Output of a DFT surrogate for known or invented materials (not first-principles results)

ordered Hf0.5Ti0.5Nb7 (Cmmm) was studied in ML-r²SCAN, where its volume per atom equals 18.1 Å^3/atom.
ZrSb(PO4)3 (R3c) was studied in ML-r²SCAN, where its volume per atom equals 14.0 Å^3/atom.
Within ML-r2SCAN + spin-orbit coupling, C13H13FN2OTe (P-1) is found to have a conduction band spin-splitting energy of 0.0 meV.
Within ML-r²SCAN, Sr2ReN3 (P2_1) (at 300 K) is found to have an ω at 50% κph accumulation of 42.5 cm^-1.